Learned estimates of DFT results for possibly hypothetical materials.

When Cu on β-Ga2O3(-201) is calculated with ML-r2SCAN, the areal energy density of the interface is 1.73 J m⁻².
We ran ML-r2SCAN+rVV10 on K4YMg2InGaCl13 (space group P321) and found that its hole effective mass mh* is 3.4 mₑ.
When Ca2BiF (space group P2_1/c) is calculated with ML-r2SCAN, the mean κ_lat at room temperature with no phonon–isotope scattering (r2SCAN phonon BTE) is 1.31 W/m-K.
When Au-doped Al at 450 K is calculated with ML-r2SCAN, the grain boundary segregation free energy is -0.46 eV.
When the ThLaBr6 bilayer is calculated with ML-r2SCAN+rVV10 (remark: this method failed a lab check), the work of adhesion (Wad) is 0.243 J m⁻².
When Bi2Sn2O5 (space group P-3m1) is calculated with ML-r2SCAN+rVV10 (remark: without LO-TO splitting), the highest optical phonon frequency at Γ is 577 cm-1.
When melt-quenched amorphous HfO2-La2O3-SiO2 (16 mol% SiO2 and 14.3 mol% La2O3, balance HfO2) is calculated with ML-r2SCAN+rVV10 (remark: a learned potential made the glass), the ΔEf is -3.66 eV per atom.
When the a-HfO2–crystalline Hf3AlC4 interface is calculated with ML-r2SCAN (remark: a learned potential made the glass), the unrelaxed W_sep is 3.23 J m⁻².
When LaThMnCdP2O2 (space group P4/nmm) is calculated with ML-r2SCAN, the estimated E_gap is 0.60 eV.
When amorphous Al52Si31B17 oxynitride with 50% N is calculated with ML-r2SCAN+rVV10 (remark: a learned potential made the glass), the mass density is 2.87 g cm⁻³.
We ran ML-r2SCAN on the a-HfO2–largely disordered Lu interface, interfacial oxygen 7 nm⁻² (remark: a learned potential made the glass; this method failed a lab check) and found that its eWF is 3.36 eV.
We ran ML-PBEsol on Fe5Al2 (space group R-3m) and found that its intrinsic resistivity at 300 K is 17.5 μΩ-cm.
When the (10-10) surface of Cs2Mg2Si2O7 (space group P-31m) (from the bulk band edges) is calculated with ML-HSE06, the VBM depth below vacuum is 4.69 eV.
When Y9Mg4Ru (space group P6_3/mmc) is calculated with ML-r2SCAN, the E_form is -0.13 eV per atom.
We ran ML-r2SCAN on LaHgGaTiO6 (space group Pc) (at T = 300 K) and found that its isotope-pure lattice thermal conductivity (LTC) is 2.24 W/m-K.
When the (11-20) surface of CaSeF6 (space group R-3m) (from the bulk band edges) is calculated with ML-HSE06, the VBM depth below vacuum is 7.97 eV.
When NbCCuGa (space group F-43m) is calculated with ML-r2SCAN, the E_form is -0.14 eV per atom.
When PH4TcO4 (space group I4_1/a) is calculated with ML-r2SCAN+rVV10, the CBM effective mass is 6.7 mₑ.
When the (10-11) surface plane of Sc6B6PN (space group P3m1) is calculated with ML-r2SCAN, the E_vac − EF is 3.36 eV.
We ran ML-r2SCAN+rVV10 on melt-quenched amorphous B2O3/La2O3-doped SiO2 (11.4 mol% B2O3 and 8.4 mol% La2O3) (remark: a learned potential made the glass) and found that its mass density is 2.85 g cm⁻³.
We ran ML-PBEsol + spin-orbit coupling on ZnGaSn3 (space group I4/mmm) and found that its intrinsic resistivity at 300 K is 13.7 μΩ-cm.
We ran ML-r2SCAN on melt-quenched amorphous SnO2-Al2O3-MgO (19 mol% Al2O3 and 8.3 mol% MgO, balance SnO2) (remark: a learned potential made the glass) and found that its static k value is 12.8.
When a Bi atom occupying a Te lattice site in sulvanite-type copper tantalum telluride (at the defect's most favorable μ limit) is calculated with ML-r2SCAN+rVV10 with HSE06 band edges (remark: further charges may be stable), the E_form (EF at midgap) is 1.10 eV.
We ran ML-r2SCAN on Nb35WN18 (space group Cm) and found that its estimated E_gap is 0.00 eV.